Machine-learning estimates, not calculations

the Cu3Au-type HfIr3(111)/full-Heusler Co2FeAl(110) interface was studied in surrogate r²SCAN+rVV10, where its W_sep equals 4.62 J m⁻². the tetragonal TlInSe2(100)/orthorhombic Na2PtO2(011) interface was studied in surrogate r²SCAN+rVV10, where its W_sep equals 0.37 J m⁻².